Task: estimate the ML-r²SCAN result for the (221) surface of Ti2ZnAl3 [Cmmm].
Answer: E_surf 1.76 J m-2

Q: What does ML-r²SCAN give for a-Si0.89Sc0.11O1.34N0.4 (remark: a learned potential made the glass)?
A: The estimated Eg (with band tails) is 3.40 eV.